# Properties predicted by machine learning

compound & theory & interface energy per unit area [J/m^2] \\
\hline
AuGa2/zinc oxide (0001) interface & ML-r2SCAN meta-GGA & 0.69 \\